# Properties predicted by machine learning for materials that may not exist

Cd2ZnSe3 (Cmc21) by ML-DFT (r2SCAN) → formation energy -0.78 eV per atom
cubic Pd (110)/cubic Li3Sb (111) interface by ML-r2SCAN+rVV10 (remark: this method failed a lab check) → work of separation 2.53 J/m²
AgMgVO4 (Pnma, no. 62), substitutional nitrogen on the oxygen site by ML-hybrid DFT (HSE06) (remark: further charges may be stable) → transition level above valence band (+1/0) 0.63 eV
Mg4Cr3In3Se2S11 (Cc) by ML-DFT (r2SCAN) (remark: without LO-TO splitting) → highest zone-center phonon 373 cm⁻¹
Al0.625Ga0.375N/In0.125Al0.4375Ga0.4375N on AlN(0001) by ML-HSE06 + SOC (remark: this method failed a lab check) → electron barrier from the first layer into the second -0.74 eV
junction between Sr0.5Ca0.5Hf0.75Sn0.25O3 and BaSnO3 on a (001) PrScO3 substrate by an ML model of a dielectric-dependent hybrid + SOC (remark: this method failed a lab check) → hole barrier from the first layer into the second 0.05 eV
FeAsB (P-6m2, no. 187) by ML-DFT (r2SCAN) → formation energy 0.17 eV per atom
LaTa4Ge2 (Cmmm, no. 65), (130) surface by ML-DFT (r2SCAN) → work function 3.88 eV
rhombohedral NaHoS2 (0001)/trigonal PtTe2 (0001) interface by ML-r2SCAN+rVV10 (remark: this method failed a lab check) → work of separation 0.34 J/m²
La6Mg6ScAlGa (P3m1, no. 156) by ML-DFT (r2SCAN) → formation energy -0.19 eV per atom
amorphous SiO2/HfO2 stack with an oxide layer whose cations are 75% aluminum and 25% phosphorus by ML-DFT (r2SCAN) (remark: a learned potential made the glass; this method failed a lab check; the HfO2 is largely crystalline) → threshold shift 0.055 V
bilayer PdCl4 by ML-r2SCAN+rVV10 (remark: this method failed a lab check) → work of separation 0.232 J/m²
monolayer SnS2 on Sb(01-12) by ML-r2SCAN+rVV10 with HSE06 band edges (remark: this method failed a lab check) → electron barrier 0.23 eV
cubic ScAl3 (111) on a tetragonal Ba2ZnN2 (001) substrate by ML-r2SCAN+rVV10 with HSE06 band edges (remark: this method failed a lab check) → electron barrier 0.68 eV
C3H3KO3 (potassium pyruvate) (P2_1/c, no. 14), neutral oxygen-site vacancy, O-rich by ML-r2SCAN+rVV10 → formation energy 2.89 eV
Pt (111)/fluorite-structured SrF2 (111) by ML-r2SCAN+rVV10 with HSE06 band edges → electron barrier 4.73 eV
SrLaAu2 (Fm-3m) by ML-DFT (r2SCAN) → plasma frequency 5.14 eV
Mg4Pd (I4_1/a, no. 88) by ML-DFT (r2SCAN) → phonon-limited resistivity at 300 K 9.7 μΩ cm
Y2MgPd (P4/mmm, no. 123), (110) surface by ML-DFT (r2SCAN) → work function 3.33 eV
MgCu2Sn (P6_3/mmc, no. 194), (11-20) surface by ML-BEEF-vdW, on RPBE's structures → adsorption energy of O by BEEF-vdW -0.59 eV
Sr13Sm6Sn8O (C2/m) by ML-DFT (r2SCAN) → shear modulus 23.2 GPa
CdHg2Bi3Au3Se9 (Fm-3m, no. 225) by ML-r2SCAN+rVV10 → shear modulus 13.9 GPa
IrHgMg3 (Pm-3m, no. 221), (100) surface by ML-RPBE → adsorption energy of H by RPBE -0.44 eV
Bi (0001)/wurtzite-structured BeO (10−10) by ML-r2SCAN+rVV10 with HSE06 band edges → electron barrier 5.29 eV
Hf2Ti6Re4Os3Rh (Pnma, no. 62), (001) surface by ML-DFT (r2SCAN) → surface energy 2.82 J/m²
KPtVO4 (P4_2/mnm, no. 136) by ML-HSE06, on the structure from r2SCAN → electronic permittivity 3.54
LaPaSe4 (R-3m, no. 166), antisite lanthanum on the selenium sublattice, in the growth that favours it most by ML-r2SCAN+rVV10 with HSE06 band edges (remark: further charges may be stable) → formation energy with Fermi level in mid gap 2.52 eV
KFeAlH6 (Imma, no. 74) by ML-DFT (r2SCAN) → electron effective mass 1.06 electron masses
fcc gold, isolated Ca solute atom by ML-DFT (r2SCAN) → heat of solution from its element -2.10 eV
Li3Ba2TaN4 (P3_221, no. 154) by ML-hybrid DFT (HSE06) → electronic permittivity 5.09
trigonal BaMg2As2 (0001)/rhombohedral Ca2AsI (10-14) by ML-r2SCAN+rVV10 with HSE06 band edges → valence offset (film less substrate) 0.12 eV
Ta (tantalum) (Im-3m, no. 229), isolated Ti solute atom by ML-DFT (r2SCAN) → heat of solution from its element 0.30 eV